Estimates, from a fitted model

Columns: ML-estimated band gap [eV]; ML-estimated Debye temperature [kelvin]
Tl₂InFe₀.₁₅Ga₀.₈₅Te₄ 0.89 139
AuCrS₁.₈₄Se₀.₁₆ (#166) 1.49 220
Ca₃Cs₂Ge₃O₁₀ 5.11 358
EuCsH₃ 2.18 193
BiErI₂O₈ 3.25 262
HgCu₂Te₂ 0.63 158
TlSmSe₂ 1.48 179
Sn₂InCsO₆ 3.26 388
K1.7Cs0.3CaO2 4.24 328
Hg₃Sn₆PS₇I₇ 1.77 128
ZnSe₃Cr 1.01 247
BaMnB₁₁.₂N₂.₈ 2.04 766
Ca4.99Zn0.01Bi14O26 2.86 235
Mg₃.₉₉₆Eu₀.₀₀₄Al₁₄O₂₅ 7.86 792
AgNb₂AsS₁₀ 1.66 238
LaRbSiSe₄ 2.97 178